Estimates for ideal, clean interfaces

Task: estimate the surrogate r2SCAN+rVV10 result for Fm-3m Ir2P(111) on Pnma SrY2O4(100) (remark: this method failed a lab check: work of separation).
Answer: ideal work of separation 1.02 J m⁻²

Task: estimate the surrogate r2SCAN+rVV10 result for a film of Cu3Au(110) on copper(100).
Answer: ideal work of separation 3.4 J m⁻²

Q: What does surrogate r2SCAN+rVV10 give for C2/m TaTe2(20-1) on Pnma NiGe(001)?
A: The ideal work of separation is 0.88 J m⁻².

Task: estimate the surrogate r2SCAN+rVV10 result for a film of cadmium chloride (0001) on scandium fluoride (110).
Answer: ideal work of separation 0.15 J m⁻²

Task: estimate the surrogate r2SCAN+rVV10 result for lithium(110) on top of magnesium titanate (0001) (remark: this method failed a lab check: a work of adhesion's change between two substrates).
Answer: ideal work of separation 1.94 J m⁻²

Q: What does surrogate r2SCAN+rVV10 give for a film of iron platinum (100) on Ca3AsN(100) (remark: this method failed a lab check: work of separation)?
A: The ideal work of separation is 2.27 J m⁻².

Q: What does surrogate r2SCAN+rVV10 give for a film of ScPd3(110) on calcium peroxide (001) (remark: this method failed a lab check: work of separation)?
A: The ideal work of separation is 4.17 J m⁻².

Task: estimate the surrogate r2SCAN+rVV10 result for a film of Cu3Sn(021) on zirconium(0001).
Answer: ideal work of separation 3.16 J m⁻²

Task: estimate the surrogate r2SCAN+rVV10 result for lanthanum(001) on top of lanthanum gallate (120) (remark: this method failed a lab check: a work of adhesion's change between two substrates).
Answer: ideal work of separation 2.25 J m⁻²

Q: What does surrogate r2SCAN+rVV10 give for F-43m CdTe(100) on R-3m CuGaO2(01-12)?
A: The ideal work of separation is 0.41 J m⁻².

Q: What does surrogate r2SCAN+rVV10 give for a film of tantalum(110) on zinc chromite (110) (remark: this method failed a lab check: work of separation)?
A: The ideal work of separation is 3.2 J m⁻².

Task: estimate the surrogate r2SCAN+rVV10 result for F-43m BP(110) on P-6m2 GaSe(0001).
Answer: ideal work of separation 0.3 J m⁻²

Task: estimate the surrogate r2SCAN+rVV10 result for a film of cobalt aluminate (100) on gallium arsenide (100).
Answer: ideal work of separation 1.87 J m⁻²

Task: estimate the surrogate r2SCAN+rVV10 result for I-42m V3S(110) on C2/m In2Si2O7(010) (remark: this method failed a lab check: work of separation).
Answer: ideal work of separation 2.72 J m⁻²

Q: What does surrogate r2SCAN+rVV10 give for a film of zirconium silicon selenide (001) on Pt2Si3(0001)?
A: The ideal work of separation is 0.86 J m⁻².

Q: What does surrogate r2SCAN+rVV10 give for a film of cobalt aluminate (111) on potassium arsenide (0001)?
A: The ideal work of separation is 1.59 J m⁻².

Task: estimate the surrogate r2SCAN+rVV10 result for a film of Nb6C5(021) on tungsten carbide (10-11).
Answer: ideal work of separation 3.63 J m⁻²

Task: estimate the surrogate r2SCAN+rVV10 result for a film of zirconium dodecaboride (100) on cubic zinc sulfide (100) (remark: this method failed a lab check: work of separation).
Answer: ideal work of separation 1.79 J m⁻²

Q: What does surrogate r2SCAN+rVV10 give for a film of Nb3Te4(10-10) on nickel antimonide (10-10)?
A: The ideal work of separation is 0.98 J m⁻².

Q: What does surrogate r2SCAN+rVV10 give for a film of gadolinium tantalate (001) on cubic boron nitride (110)?
A: The ideal work of separation is 1.43 J m⁻².

Q: What does surrogate r2SCAN+rVV10 give for P63/mmc Ti2GaC(0001) on Fd-3m LuRh2(111)?
A: The ideal work of separation is 5.34 J m⁻².

Q: What does surrogate r2SCAN+rVV10 give for a film of nickel disilicide (111) on aluminum(100)?
A: The ideal work of separation is 1.84 J m⁻².

Q: What does surrogate r2SCAN+rVV10 give for Fm-3m LaH2(110) on Pmmn RuB2(110)?
A: The ideal work of separation is 2.11 J m⁻².

Task: estimate the surrogate r2SCAN+rVV10 result for P213 RuSi(100) on Fm-3m CaO(100).
Answer: ideal work of separation 1.47 J m⁻²